According to an ML model of a dielectric-dependent hybrid + SOC, the interface of β-(Al0.375Ga0.625)2O3 with β-(Al0.75Ga0.25)2O3 (substrate: β-Ga2O3(010)) (remark: this method failed a lab check) has an Ev(β-Al0.75Ga1.25O3) - Ev(β-Al1.5Ga0.5O3) of 0.2 eV.
According to ML-r2SCAN, Ba2AgInAs2H2 (No. 49) has a modulus of rigidity of 25 GPa.
At the ML-r2SCAN and r2SCAN+rVV10 level, Tl2SnTeSO4 (No. 87) shows an optical permittivity ε_opt of 5.9.
According to ML-r2SCAN, Mn2BiSb (No. 187) has a bulk modulus B of 56 GPa.